Machine-learning estimates, not calculations

Crystal  Symmetry  Case  Theory  Remark  (2-/3-) triple acceptor level above the valence band [eV]
monoclinic hafnium(IV) oxide  P21/c, #14  (V_O + Cu_i) complex  ML-predicted HSE06  shallow levels aren't counted  5.59